Surrogate-model predictions for known or invented materials (not simulated directly)

ML-r²SCAN+rVV10 and r²SCAN gives SnTi$_{6}$HfS$_{16}$ (P$\bar{1}$, #2) a hole polaron mass of 1.06 m_e.

ML-r²SCAN+rVV10 and r²SCAN gives K2AlP2S7 (C2/m) a hole polaron mass of 3.8 m_e.

ML-r2SCAN predicts that MgW2O5 (Pbcn) has a hole polaron mass of 3.58 m_e.

ML-r²SCAN+rVV10 and r²SCAN gives Bi$_{2}$Sr$_{3}$Ca$_{3}$N$_{2}$ (P6$_{3}$/mmc, #194) a hole polaron mass of 0.235 m_e.